Rough figures, taken from calculations and perturbed at random

[approximate HSE06] zinc-blende GaAs in F-43m, single Be atom replacing Ga directly beside one Sn atom in place of a host Ga atom: binding energy for Be_Ga(-1) + Sn_Ga(+1) → Be_Ga–Sn_Ga(0) = 0.25 eV
[approximate HSE06] α-quartz SiO2, first-neighbour pair formed by substitutional Ge on the Si site and the C_Si substitutional defect: energy lowering upon pairing, C_Si(0) + Ge_Si(0) → C_Si–Ge_Si(0) = 0.77 eV
[approximate HSE06] α-Al2O3 in R-3c, substitutional Hf on the Al sublattice beside Ga in place of one Al atom: +1/-1 level, VBM-referenced = 6.3 eV
[approximate HSE06 hybrid DFT] 4H-SiC in P63mc, Si on C's site next to vanadium (V, which isn't a vacancy) on Si's site: acceptor level (0/−) above Ev = 1.9 eV
[approximate HSE06] HfO2 in Pca21, Sc-on-Hf substitution directly beside La occupying one Hf site (remark: the host may rearrange around La_Hf–Sc_Hf(+2); the host may rearrange around La_Hf(+1); the host may rearrange around Sc_Hf(+1)): pair binding energy at total charge +2 = 1.09 eV